Rough figures, taken from calculations and perturbed at random

Crystal & Space group & System & Method & Remark & Result \\
\hline
hexagonal lanthanum oxide & - & complex of Al substituting for La and Si substituting for La & approximate HSE06 & - & transition level (1+/1−) above E$_v$ 4.8 eV \\
orthorhombic disilicon dinitride oxide & - & Sb interstitial migration, q = -1 & approximate HSE06 & - & E$_m$ along [0 0 1] 0.54 eV \\
bixbyite indium oxide & Ia$\bar{3}$, No. 206 & complex of Hf substituting for In and interstitial F & approximate HSE06 & Hf_In–F_i can rearrange into a lower defect; F_i can rearrange into a lower defect & association energy (> 0 is attractive) for Hf$_{In}^{•}$ + F$_{i}$′ -> (Hf$_{In}$-F$_{i}$)$^{×}$ 1.18 eV \\
tetragonal SrTiO3 & I4/mcm & Mg on Ti's site next to Mg on Ti's site & approximate HSE06 & sensitive to the host's soft mode; the perfect host can distort, which the reference lacks; the host may rearrange around Mg_Ti–Mg_Ti(-2); the host may rearrange around Mg_Ti(0) & association energy (> 0 is attractive) for Mg$_{Ti}$′′ + Mg$_{Ti}^{×}$ -> (Mg$_{Ti}$-Mg$_{Ti}$)′′ -0.16 eV \\
bromellite (beryllium oxide) & - & complex of Li substituting for Be and interstitial H & approximate HSE06 & - & donor level (1+/0) above E$_v$ -0.47 eV \\
HfSiO4 & I41/amd & F on O's site next to Ti on Hf's site & approximate HSE06 & - & transition level (1−/3−) below E$_c$ 0.62 eV \\
zinc-blende GaAs & F-43m & Cu on Ga's site next to Zn on Ga's site & approximate HSE06 & - & association energy (> 0 is attractive) for Cu$_{Ga}^{×}$ + Zn$_{Ga}$′ -> (Cu$_{Ga}$-Zn$_{Ga}$)′ 0 eV \\
HfO2 & P21/c & Au migration by the interstitial mechanism, monoclinic, charge -1 & approximate HSE06 & The r2SCAN search in 96 sites also met a path whose top is at only about 1.6 eV & E$_m$ in the (1 0 0) plane 2.06 eV \\